bilayer GaI3; ML-r2SCAN+rVV10 (remark: this method failed a lab check); reversible work of separation per unit interface area 0.174 J m-2
bilayer CaPS3; ML-r2SCAN+rVV10 (remark: this method failed a lab check); reversible work of separation per unit interface area 0.203 J m-2
bilayer PbAs2O4; ML-r2SCAN+rVV10 (remark: this method failed a lab check); reversible work of separation per unit interface area 0.338 J m-2
bilayer SrBr2(H2O)2; ML-r2SCAN+rVV10 (remark: this method failed a lab check); reversible work of separation per unit interface area 0.472 J m-2
two-layer Lu₂SiI₂ (bulk space group 166); ML-r2SCAN+rVV10 (remark: this method failed a lab check); reversible work of separation per unit interface area 0.239 J m-2
bilayer CrBr3; ML-r2SCAN+rVV10 (remark: this method failed a lab check); reversible work of separation per unit interface area 0.202 J m-2
CdSb₂ homobilayer; ML-r2SCAN+rVV10 (remark: this method failed a lab check); reversible work of separation per unit interface area 0.345 J m-2
CoNiSe₄ homobilayer; ML-r2SCAN+rVV10 (remark: this method failed a lab check); reversible work of separation per unit interface area 0.686 J m-2
bilayer TiOBr; ML-r2SCAN+rVV10 (remark: this method failed a lab check); reversible work of separation per unit interface area 0.232 J m-2
bilayer Mn(OH)2; ML-r2SCAN+rVV10 (remark: this method failed a lab check); reversible work of separation per unit interface area 0.568 J m-2
CrTe₂ homobilayer; ML-r2SCAN+rVV10 (remark: this method failed a lab check); reversible work of separation per unit interface area 0.509 J m-2
Al₂Sn₄O₁₁ homobilayer; ML-r2SCAN+rVV10 (remark: this method failed a lab check); reversible work of separation per unit interface area 0.384 J m-2
Sb₃S₄ homobilayer; ML-r2SCAN+rVV10 (remark: this method failed a lab check); reversible work of separation per unit interface area 0.333 J m-2
bilayer As4Te3Se3; ML-r2SCAN+rVV10 (remark: this method failed a lab check); reversible work of separation per unit interface area 0.332 J m-2
bilayer SbOI; ML-r2SCAN+rVV10 (remark: this method failed a lab check); reversible work of separation per unit interface area 0.255 J m-2
LuTe₃ homobilayer; ML-r2SCAN+rVV10 (remark: this method failed a lab check); reversible work of separation per unit interface area 0.391 J m-2
NbCrSe₅ homobilayer; ML-r2SCAN+rVV10 (remark: this method failed a lab check); reversible work of separation per unit interface area 0.411 J m-2
PdTeSe homobilayer; ML-r2SCAN+rVV10 (remark: this method failed a lab check); reversible work of separation per unit interface area 0.597 J m-2
TaFeTe₃ homobilayer; ML-r2SCAN+rVV10 (remark: this method failed a lab check); reversible work of separation per unit interface area 0.334 J m-2
SnBi₂S₄ homobilayer; ML-r2SCAN+rVV10 (remark: this method failed a lab check); reversible work of separation per unit interface area 0.280 J m-2
LaAgGa₂Te₆ homobilayer; ML-r2SCAN+rVV10 (remark: this method failed a lab check); reversible work of separation per unit interface area 0.317 J m-2
Lu₂Te₅ homobilayer; ML-r2SCAN+rVV10 (remark: this method failed a lab check); reversible work of separation per unit interface area 0.388 J m-2
Hf₃Te₂ homobilayer; ML-r2SCAN+rVV10 (remark: this method failed a lab check); reversible work of separation per unit interface area 0.459 J m-2
bilayer NbTiI5; ML-r2SCAN+rVV10 (remark: this method failed a lab check); reversible work of separation per unit interface area 0.213 J m-2
HfZrSe₄ homobilayer; ML-r2SCAN+rVV10 (remark: this method failed a lab check); reversible work of separation per unit interface area 0.285 J m-2
bilayer TaFeTe4; ML-r2SCAN+rVV10 (remark: this method failed a lab check); reversible work of separation per unit interface area 0.360 J m-2
InAlTe₃ homobilayer; ML-r2SCAN+rVV10 (remark: this method failed a lab check); reversible work of separation per unit interface area 0.236 J m-2
WAg₂Se₄ homobilayer; ML-r2SCAN+rVV10 (remark: this method failed a lab check); reversible work of separation per unit interface area 0.280 J m-2
CuCN₂H₃ homobilayer; ML-r2SCAN+rVV10 (remark: this method failed a lab check); reversible work of separation per unit interface area 0.352 J m-2
bilayer Ta2Te2O7F2; ML-r2SCAN+rVV10 (remark: this method failed a lab check); reversible work of separation per unit interface area 0.580 J m-2
bilayer AsI3; ML-r2SCAN+rVV10 (remark: this method failed a lab check); reversible work of separation per unit interface area 0.209 J m-2
NbZrSe₄ homobilayer; ML-r2SCAN+rVV10 (remark: this method failed a lab check); reversible work of separation per unit interface area 0.338 J m-2